amorphous SiO2/HfO2 with an oxide layer of 75% In and 25% Te by ML-r²SCAN (remark: a learned potential made the glass; this method failed a lab check; the HfO2 is largely crystalline) -> Vt shift -0.25 V
amorphous SiO2–HfO2 dielectric stack incorporating a layer of Tb–Te–O with cation fractions of 50% Tb and 50% Te by ML-r²SCAN (remark: a learned potential made the glass; this method failed a lab check; the HfO2 is largely crystalline) -> Vt shift -0.50 V